Output of a DFT surrogate for known or invented materials (not calculations)

Calculations on Y$_{8}$BiPt$_{3}$Pb$_{24}$ (Fm$\bar{3}$m, no. 225) with ML-r²SCAN yield an estimated electronic band gap of 0.00 eV.
Calculations on Ia-3d Y3Al5O12(110) on I-42d AgAlS2(101), fit 2 with ML-r2SCAN+rVV10 with HSE06 band edges yield a ΔE$_{v}$ (Y$_{3}$Al$_{5}$O$_{12}$ relative to AgAlS$_{2}$) of -2.18 eV.
Calculations on AlPO$_{4}$ (10$\bar{1}$0) grown on tetragonal BaTiO$_{3}$ (100) with ML-r2SCAN+rVV10 with HSE06 band edges yield a ΔE$_{v}$ (AlPO$_{4}$ relative to BaTiO$_{3}$) of -3.31 eV.
With ML-r2SCAN+rVV10 with HSE06 band edges, we obtain for Sb$_{2}$TeSe$_{2}$ (0001) grown on MgF$_{2}$ (101), coincidence cell 2 a ΔE$_{v}$ (Sb$_{2}$TeSe$_{2}$ relative to MgF$_{2}$) of 5.47 eV.
Calculations on Ag (110)/Ag$_{2}$BaSnS$_{4}$ (100) with ML-r2SCAN+rVV10 (remark: this method failed a lab check) yield an interface separation energy of 0.91 J/m2.
Calculations on Au (100)/BaPdS$_{2}$ (010) with ML-r2SCAN+rVV10 (remark: this method failed a lab check) yield an interface separation energy of 0.89 J/m2.
With ML-DD-RSH-CAM, we obtain for an iron substitutional on calcium (FeCa) in Ca$_{2}$ThSi$_{8}$O$_{20}$ (I422, no. 97) (remark: further charges may be stable) a (0/-) acceptor level above the valence band of 7.80 eV.
Calculations on Mg2AlInGa2O (P-42m) with ML-r²SCAN yield an estimated electronic band gap of 0.00 eV.
With ML-r2SCAN+rVV10, we obtain for Fm-3m Au(111) on Pm-3m KMgF3(100) (remark: this method failed a lab check) an interface separation energy of 0.51 J/m2.
With ML-r²SCAN, we obtain for the (01-15) surface of RaCa7W8O32 (R3) (from the bulk band edges) an ionisation energy of 7.68 eV.
Calculations on the Na$_{3}$GaO$_{3}$ (1 0 1) surface (P4$_{2}$/mnm, no. 136) with ML-r²SCAN yield an ionisation energy of 4.15 eV.
Calculations on the AgAu (1 0 5) surface (I4/mmm, no. 139) with ML-r²SCAN yield an E$_{surf}$ of 0.98 J/m2.
Calculations on the YMnC$_{2}$ (10$\bar{1}$0) surface (P6$_{3}$/mmc, no. 194) with ML-r²SCAN yield a workfunction of 2.94 eV.
Calculations on calcium scandate (P31c, no. 159) with ML-r²SCAN yield a B$_{0}$ of 149 GPa.
With ML-r²SCAN, we obtain for Al3Cr on amorphous Al2O3 (remark: a learned potential made the glass; this method failed a lab check) a Φ$_{m}$,eff of 3.65 eV.
Calculations on an a-Nb$_{2}$O$_{5}$/GaAs stack with ML-r2SCAN with hybrid band edges (remark: a learned potential made the glass; this method failed a lab check) yield a ΔE$_{c}$ (Nb$_{2}$O$_{5}$ relative to GaAs) of 0.52 eV.